Estimated by a model fitted to DFT

Q: What does surrogate HSE06 give for C at a site normally held by Sb and an interstitial H atom on neighbouring sites in zinc-blende GaSb in F-43m?
A: The binding energy with pair and constituents neutral is 2.09 eV.

Q: What does ML-predicted HSE06 give for the La_Mg-Zn_Mg pair in rock-salt MgO?
A: The binding energy (positive if they attract) (La_Mg(+1) + Zn_Mg(-1) + e⁻ → La_Mg–Zn_Mg(-1)) is 0.73 eV.

Task: estimate the ML-HSE06 result for a complex of chlorine in place of one oxygen atom and a nitrogen atom occupying an oxygen site in rutile SnO2 in P42/mnm.
Answer: binding energy with the Fermi level at the valence band's top -1.24 eV

Task: estimate the surrogate HSE06 result for a Ni_i interstitial beside Si substituting for Hf in o-HfO2 in Pca21.
Answer: pair binding energy (Si_Hf(0) + Ni_i(+3) → Si_Hf–Ni_i(+3)) 1.56 eV

Task: estimate the ML-predicted HSE06 result for the Mg_Si-C_i pair in beta-Si3N4.
Answer: energy released by the reaction Mg_Si(-2) + C_i(0) → Mg_Si–C_i(-2) 0.64 eV

Q: What does surrogate HSE06 give for a complex of Mg replacing a Ge atom and substitutional Si on the Ge sublattice in diamond-cubic Ge in Fd-3m?
A: The binding energy, neutral complex from neutral partners is -0.03 eV.

Task: estimate the ML-predicted HSE06 result for Na substituting for Zr next to a F interstitial in monoclinic ZrO2.
Answer: charge-conserving binding energy for Na_Zr(-1) + F_i(0) → Na_Zr–F_i(-1) 1.48 eV

Q: What does ML-predicted HSE06 give for Ta at a Ga site next to an O interstitial in β-Ga2O3 in C2/m?
A: The binding energy with pair and constituents neutral is 3.45 eV.